Surrogate-model predictions

crystal	symmetry	system	functional	remark	trap level E_t − E_v (0/+) [eV]
4H-SiC	P6₃mc, no. 186	complex of B at the Si position and Bi at the C position	surrogate HSE06 hybrid DFT	shallow levels aren't counted	0.76